Estimated by a model fitted to DFT

| Formula | Functional | Remark | Work of separation (WoS) [J/m^2] |
|---|---|---|---|
| cubic ScB12(110) covered by cubic La(110) | ML-predicted r²SCAN+rVV10 | - | 4.04 |
| hexagonal Ti(10-10) covered by orthorhombic Ru2Si(001) | ML-predicted r²SCAN+rVV10 | - | 5.47 |
| orthorhombic ScSi(010) covered by cubic VH2(110) | ML-predicted r²SCAN+rVV10 | - | 3.1 |
| P-62m TaN(10-11) on R-3c LaCuO3(10-14) | ML-predicted r²SCAN+rVV10 | - | 4.15 |
| cubic Cr3Si(100) covered by tetragonal WB(001) | ML-predicted r²SCAN+rVV10 | - | 5.43 |
| Pm-3m ScRh3(100) on R-3m TlBiTe2(0001) | ML-predicted r²SCAN+rVV10 | this method failed a lab check: work of separation | 1.75 |
| tetragonal Pr2O2Te(101) covered by cubic HfN(100) | ML-predicted r²SCAN+rVV10 | this method failed a lab check: work of separation | 0.92 |
| Fm-3m ZrO2(110) on P-1 HfZrO4(001) [baddeleyite (001)] | ML-predicted r²SCAN+rVV10 | - | 2.01 |
| cubic LaPt2(100) covered by cubic BaMoO3(100) | ML-predicted r²SCAN+rVV10 | - | 3.22 |
| trigonal HfS2(0001) covered by hexagonal LaZn5(10-10) | ML-predicted r²SCAN+rVV10 | this method failed a lab check: work of separation | 1.22 |
| monoclinic Co2Al9(011) covered by rhombohedral Ti5Al2C3(0001) | ML-predicted r²SCAN+rVV10 | - | 3.84 |
| cubic Ag(110) covered by hexagonal TaB2(0001) | ML-predicted r²SCAN+rVV10 | - | 3.06 |
| F-43m GaSb(110) on P-4m2 Si3Ge(112) [diamond structure (110)] | ML-predicted r²SCAN+rVV10 | - | 1.52 |
| tetragonal TiGa3(001) covered by tetragonal Ti5Te4(110) | ML-predicted r²SCAN+rVV10 | - | 1.54 |
| orthorhombic SiS2(100) covered by cubic NbIr3(111) | ML-predicted r²SCAN+rVV10 | this method failed a lab check: work of separation | 1.65 |
| hexagonal LaGa2(10-11) covered by hexagonal Mg(0001) | ML-predicted r²SCAN+rVV10 | - | 1.47 |
| orthorhombic Rb2P3(001) covered by trigonal Li2ZrF6(10-10) | ML-predicted r²SCAN+rVV10 | - | 0.23 |
| hexagonal ScB2(10-11) covered by hexagonal Hf5Si3(10-10) | ML-predicted r²SCAN+rVV10 | - | 3.82 |
| orthorhombic Sr2Nb2O7(010) covered by orthorhombic LaRhO3(001) | ML-predicted r²SCAN+rVV10 | - | 1.19 |
| cubic PtP2(100) covered by cubic ThRh3(100) | ML-predicted r²SCAN+rVV10 | this method failed a lab check: work of separation | 4.32 |
| trigonal HfS2(0001) covered by cubic YbHg(110) | ML-predicted r²SCAN+rVV10 | this method failed a lab check: work of separation | 1.33 |
| tetragonal Ti3Ge(110) covered by cubic YMg(100) | ML-predicted r²SCAN+rVV10 | - | 2.36 |
| orthorhombic Y3Ge5(010) covered by orthorhombic Cu3Ge(001) | ML-predicted r²SCAN+rVV10 | - | 1.93 |
| orthorhombic Cr3C2(001) covered by orthorhombic V2B3(010) | ML-predicted r²SCAN+rVV10 | - | 4.86 |